{"compound": "C13H15ClO7", "space_group": "P1", "system": "(2-10) surface, from the bulk band edges", "method": "ML-hybrid DFT (HSE06)", "ionization potential [eV]": 6.57}
{"compound": "LaScSe3", "space_group": "Pnma", "system": "(1 0 1)-oriented surface, from the bulk band edges", "method": "ML-DFT (r2SCAN)", "ionization potential [eV]": 5.38}
{"compound": "SrIn2O4", "space_group": "Pnma", "system": "(0 0 1)-oriented surface, from the bulk band edges", "method": "ML-DFT (r2SCAN)", "ionization potential [eV]": 6.06}
{"compound": "BiGaO3", "space_group": "P1", "system": "(1 -1 0)-oriented surface, from the bulk band edges", "method": "ML-hybrid DFT (HSE06)", "ionization potential [eV]": 6.98}